Machine-learning estimates (not first-principles results)

crystal; symmetry; method; remark; estimated band gap [eV]
cubic As2 B1 Se5 Si1 Y9; Fm-3m; ML-HSE06; -; 0.00
Fr2RbAm2Ge4O14; Cmmm; ML-HSE06; -; 0.84
Ni3TeO6; Pnnm; ML-HSE06; -; 3.16
monoclinic Al1 As2 Na1 O7; P2_1/c; ML-HSE06; -; 5.34
KNaCu6S4; P-3m1; ML-HSE06; -; 2.06
triclinic F44 Ni7 Pa4 W1; P1; ML-HSE06; -; 1.81
CePd2GaSi; P4/nmm; ML-HSE06; -; 0.00
monoclinic Cs2 Cu1 Np3 Sc12; C2/m; ML-HSE06; -; 0.00
monoclinic Ca2 Ga2 Mn1 Na2 Se9 Zn2; Cc; ML-HSE06; -; 2.74
triclinic Cl2 Cs1 F4 Rb1 Te1; P-1; ML-HSE06; -; 5.12
tetragonal Bi1 O6 Pd1 Ta1; P4_2nm; ML-HSE06; -; 1.56
tetragonal O1 Se2 Sr3; P4/nmm; ML-HSE06; -; 3.10
monoclinic Al1 O6 Sn1 Ta1; P2_1; ML-DD-RSH-CAM with spin-orbit coupling; -; 5.87
trigonal Cl3 H2 I1 La2; P3m1; ML-HSE06; -; 4.64
YbPdBi; P63mc; ML-HSE06; -; 0.00
triclinic Au4 Cu2 Se3 Si4 Zn1; P-1; an ML model of an optimally tuned hybrid with spin-orbit coupling; -; 0.71
tetragonal Ag6 Mn1 Se8 W1; P-4m2; ML-HSE06; -; 0.00
monoclinic Ir2 Ni1 O5; C2/c; ML-HSE06; -; 0.12
trigonal Br24 Ca2 Cd1 H3 Nb3; P-3m1; ML-HSE06; -; 2.43
monoclinic La1 Se3 Sr2; C2/m; ML-HSE06; -; 0.00
monoclinic C11H19ClO; C2/c; ML-HSE06; -; 5.74
triclinic Pm2 Ra7 Se17; P-1; an ML model of an optimally tuned hybrid with spin-orbit coupling; 4f levels left out; 2.18
monoclinic C16H16N2O4Ca; P2/c; ML-HSE06; -; 3.99
rhombohedral Ga1 N1 O2 Zn2; R3m; ML-HSE06; -; 2.40